Sr3Al2O6 (tristrontium aluminate) (P21), vacant O site | ML-DD-RSH-CAM (remark: further charges may be stable) | transition level above valence band (+1/0): 4.99 eV
MnFe2Co (Fm-3m) | ML-r2SCAN meta-GGA | plasma frequency: 5.20 eV
Si(100)/IrO2 interface, with Zn segregation | ML-r²SCAN with HSE06 band edges (remark: this method failed a lab check) | electron barrier: 0.59 eV
Ti10OsSb5 (I422) | ML-r2SCAN meta-GGA | bulk modulus: 131 GPa
CaTi2SnO6 (I4mm) | ML-r2SCAN meta-GGA (remark: without LO-TO splitting) | highest zone-center phonon frequency: 807 cm⁻¹
amorphous Y0.76Ti0.24O1.62 | ML-r²SCAN+rVV10 (remark: a learned potential made the glass) | formation energy: -3.74 eV/atom
SrLaAgIn (F-43m) | ML-r2SCAN meta-GGA | formation energy: -0.42 eV per atom
orthorhombic W2C(010) on a tetragonal La2O2Te(103) substrate | ML-r²SCAN+rVV10 with HSE06 band edges (remark: this method failed a lab check) | electron barrier: 1.12 eV